GaAs1−xSbx (x = 0.6875)/InxGa1−xAs (x = 0.375) heterojunction grown on InP(001); ML-HSE06+SOC (remark: this method failed a lab check); hole barrier from the first layer into the second 0.5 eV
InxGa1−xAs (x = 0.9375)/GaAs1−xSbx (x = 0.9375) heterojunction grown on InAs(001); ML-HSE06+SOC (remark: this method failed a lab check); hole barrier from the first layer into the second -0.5 eV
ZnSe1−xTex (x = 0.125)/ZnSe heterojunction grown on GaAs(001); ML-HSE06+SOC (remark: this method failed a lab check); hole barrier from the first layer into the second 0.3 eV
AlxGa1−xSb (x = 0.1875)/GaAs1−xPx (x = 0.0625) heterojunction grown on GaSb(001); ML-HSE06+SOC (remark: this method failed a lab check); hole barrier from the first layer into the second 0.2 eV
AlAs1−xPx (x = 0.25)/InxAl1−xP (x = 0.375) heterojunction grown on InP(001); ML-HSE06+SOC (remark: this method failed a lab check); hole barrier from the first layer into the second 0.1 eV
InxAl1−xAs (x = 0.4375)/Al0.0625Ga0.9375As0.375Sb0.625 heterojunction grown on GaSb(001); ML-HSE06+SOC (remark: this method failed a lab check); hole barrier from the first layer into the second -0.6 eV
Cd0.8125Mg0.1875S0.375Se0.625/Hg0.0625Zn0.375Mg0.5625Se0.8125Te0.1875 on GaAs(110); ML-HSE06+SOC (remark: this method failed a lab check); hole barrier from the first layer into the second -0.3 eV
AlxGa1−xAs (x = 0.4375)/Si1−xGex (x = 0.25) heterojunction grown on Si0.75Ge0.25(001); ML-HSE06+SOC (remark: this method failed a lab check); hole barrier from the first layer into the second 0.0 eV